ML estimates (not first-principles results).

Calculations on V2Mg10SrN10 (R-3m, no. 166) with ML-r²SCAN yield a mean electron mass of 2.9 m_e.
Calculations on TaNbSi2N6 (P42/m) with ML-r²SCAN yield a mean electron mass of 0.68 m_e.